{"formula": "BeSiAsP", "sg": "I212121", "case": "O on As's site", "xc": "ML-r2SCAN with HSE06 band edges", "remark": "further charges may be stable", "trap level E_t − E_v (+/0) [eV]": 0.99}
{"formula": "Sc4ZnGa", "sg": "C2/m", "case": "(101) surface", "xc": "an ML model of the study of adsorption in HSE06 (starting from r2SCAN's structures)", "F adsorption energy (HSE06) [eV]": -3.08}
{"formula": "cubic ordered Hg₀.₂₅Zn₀.₇₅Se", "sg": "P4̄3m, #215", "xc": "ML-r2SCAN", "static k value": 12.3}
{"formula": "monoclinic calcium cadmium oxide CaCd₇O₈", "sg": "P2₁/c, #14", "case": "Ni on the Cd site (NiCd)", "xc": "ML-DD-RSH-CAM", "remark": "further charges may be stable", "trap level E_t − E_v (0/-) [eV]": 2.98}